Output of a DFT surrogate for possibly hypothetical materials

With ML-r2SCAN with HSE06 band edges, we obtain for NbGa3 on Ge(110) (remark: this method failed a lab check) an E_F − E_v at the interface of 0.11 eV. With ML-r2SCAN with HSE06 band edges, we obtain for a film of Pd3B on ZnS (001) (remark: this method failed a lab check) an E_F − E_v at the interface of 1.88 eV. With ML-r2SCAN with HSE06 band edges, we obtain for a film of Fe3Ge on Si (111) (remark: this method failed a lab check) an E_F − E_v at the interface of 0.65 eV. With ML-r2SCAN with HSE06 band edges, we obtain for ZrIr2 on α-Ga2O3(0001) (remark: this method failed a lab check) an E_F − E_v at the interface of 4.33 eV. With ML-r2SCAN with HSE06 band edges, we obtain for ReO3 on In2AsP(110) (remark: this method failed a lab check) an E_F − E_v at the interface of 0.62 eV. Calculations on a film of TaS2 on Si (001), with segregated Mg with ML-r2SCAN with HSE06 band edges (remark: this method failed a lab check) yield an E_F − E_v at the interface of 0.83 eV. Calculations on Ba on AlGaAs2(110) with ML-r2SCAN with HSE06 band edges (remark: this method failed a lab check) yield an E_F − E_v at the interface of 0.96 eV. Calculations on a film of HfB2 on diamond (111) with ML-r2SCAN with HSE06 band edges (remark: this method failed a lab check) yield an E_F − E_v at the interface of 0.98 eV. With ML-r2SCAN with HSE06 band edges, we obtain for Mo8P5 on Si(111) (remark: this method failed a lab check) an E_F − E_v at the interface of 0.62 eV. With ML-r2SCAN with HSE06 band edges, we obtain for a film of Y3Si5 on AlGaN2 (0001) (remark: this method failed a lab check) an E_F − E_v at the interface of 2.95 eV. With ML-r2SCAN with HSE06 band edges, we obtain for a film of ZrAs on 4H-SiC (000-1) (remark: this method failed a lab check) an E_F − E_v at the interface of 1.71 eV. Calculations on MgPd on GaN(0001) with ML-r2SCAN with HSE06 band edges (remark: this method failed a lab check) yield an E_F − E_v at the interface of 2.00 eV. With ML-r2SCAN with HSE06 band edges, we obtain for Ni2In3 on Si(111), with segregated Pt (remark: this method failed a lab check) an E_F − E_v at the interface of 0.50 eV. Calculations on a film of Ni2In3 on BAs (001) with ML-r2SCAN with HSE06 band edges (remark: this method failed a lab check) yield an E_F − E_v at the interface of 0.37 eV. With ML-r2SCAN with HSE06 band edges, we obtain for a film of TiRu on Si (111), with segregated Se (remark: this method failed a lab check) an E_F − E_v at the interface of 0.72 eV. Calculations on a film of ZrVSi on ZnO (0001) with ML-r2SCAN with HSE06 band edges (remark: this method failed a lab check) yield an E_F − E_v at the interface of 3.23 eV. Calculations on a film of HfB2 on Si (110) with ML-r2SCAN with HSE06 band edges (remark: this method failed a lab check) yield an E_F − E_v at the interface of 0.67 eV. Calculations on a film of BaGe on AlAs (110) with ML-r2SCAN with HSE06 band edges (remark: this method failed a lab check) yield an E_F − E_v at the interface of 1.24 eV. With ML-r2SCAN with HSE06 band edges, we obtain for CaAu5 on GaN(10-10) (remark: this method failed a lab check) an E_F − E_v at the interface of 2.09 eV. With ML-r2SCAN with HSE06 band edges, we obtain for a film of Pt3Ga on GaN (000-1) (remark: this method failed a lab check) an E_F − E_v at the interface of 1.75 eV. With ML-r2SCAN with HSE06 band edges, we obtain for a film of VZn3 on GaP (001) (remark: this method failed a lab check) an E_F − E_v at the interface of 1.05 eV. With ML-r2SCAN with HSE06 band edges, we obtain for ScIr2 on Ga2AsSb(001) (remark: this method failed a lab check) an E_F − E_v at the interface of 0.39 eV. Calculations on a film of YGa2 on ZnTe (001) with ML-r2SCAN with HSE06 band edges (remark: this method failed a lab check) yield an E_F − E_v at the interface of 1.02 eV. With ML-r2SCAN with HSE06 band edges, we obtain for a film of ReB2 on Si (001) (remark: this method failed a lab check) an E_F − E_v at the interface of 0.63 eV.